Surrogate-model predictions

compound & space group & case & functional & remark & result \\
\hline
wurtzite BeO & P63mc & Be on O's site next to interstitial Cr & ML-HSE06 & shallow levels aren't counted & (4+/2+) charge transition level below the CBM 7.59 eV \\
diamond-cubic C & Fd-3m & diffusion of the O$_{\mathrm{C}}$-v$_{\mathrm{C}}$ complex, charge state -1 & estimated r²SCAN & - & migration barrier 5.46 eV \\
sapphire (Al$_{2}$O$_{3}$) & - & Fe$_{\mathrm{Al}}$-La$_{\mathrm{Al}}$ & ML-HSE06 & shallow levels aren't counted & (0/1-) charge transition level below the CBM 3.81 eV \\
3C-CSi & F-43m & interstitial He diffusion, charge state +2 & ML-predicted HSE06 & - & migration barrier 2.11 eV \\
MgO & Fm-3m & Nb migration by the interstitial mechanism, rock-salt, charge +3 & ML-estimated HSE06 & - & migration barrier 1.92 eV \\
wurtzite GaN & P63mc & interstitial Cl next to interstitial Na & surrogate HSE06 & - & pairing energy for (Cl$_{\mathrm{i}}$-Na$_{\mathrm{i}}$)$^{0}$ formed from Cl$_{\mathrm{i}}^{1-}$ + Na$_{\mathrm{i}}^{1+}$ (isolated defects minus complex) 0.82 eV \\
rutile GeO$_{2}$ & P4$_{2}$/mnm & Ti$_{\mathrm{Ge}}$-v$_{\mathrm{O}}$ & ML-estimated HSE06 & - & pairing energy for neutral defects (isolated defects minus complex) 0.02 eV \\
CaF$_{2}$ & Fm-3m & K$_{\mathrm{Ca}}$-Sn$_{\mathrm{Ca}}$ & ML-estimated HSE06 & shallow levels aren't counted & (1-/2-) charge transition level above the VBM 8.67 eV \\